Calculated results with some random noise added

* 2H-MoS$_2$, $\mathrm{Cl_{S}}$-$\mathrm{Cl_{S}}$ associate: approximate hybrid DFT (HSE06) (remark: at or just beyond a band edge in HSE06) (0/-) charge transition level above the VBM 2.05 eV
* zinc-blende CdTe (space group F-43m, no. 216), $\mathrm{v_{Te}}$-$\mathrm{v_{Te}}$ associate: approximate hybrid DFT (HSE06) (2+/0) charge transition level above the VBM 1.15 eV
* HfZrO$_4$ (space group Pc, no. 7), $\mathrm{W_{Hf}}$-$\mathrm{H_{i}}$ associate, alloy with ordered site occupancy: approximate hybrid DFT (HSE06) (+/0) charge transition level above the VBM 4.03 eV
* wurtzite GaN (space group P6$_3$mc, no. 186), $\mathrm{As_{N}}$-$\mathrm{Ca_{Ga}}$ associate: approximate hybrid DFT (HSE06) (remark: As_N–Ca_Ga can rearrange into a lower defect) (+/0) charge transition level above the VBM 0.6 eV
* monoclinic HfO2 (space group P21/c), interstitial Cu: approximate hybrid DFT (HSE06) (3+/2+) charge transition level above the VBM 0.31 eV
* β-Ga2O3 (space group C2/m), N on O's site next to Si on Ga's site: approximate hybrid DFT (HSE06) (remark: N_O–Si_Ga(+5) is lower with its parts further apart; N_O–Si_Ga(+5) has rearranged away from the named sites; the host may rearrange around N_O–Si_Ga(+5); N_O–Si_Ga(+5) may not be converged) (5+/2+) charge transition level above the VBM 0.8 eV
* diamond cubic Si (space group Fd-3m, no. 227), $\mathrm{Ga_{Si}}$-$\mathrm{Sn_{Si}}$ associate: approximate hybrid DFT (HSE06) (remark: Ga_Si–Sn_Si(+1) may not be converged) (+/0) charge transition level above the VBM -0.12 eV
* 4H-SiC (space group P63mc), B on Si's site next to Mg on Si's site: approximate hybrid DFT (HSE06) (remark: B_Si–Mg_Si can rearrange into a lower defect) (0/-) charge transition level above the VBM 0.37 eV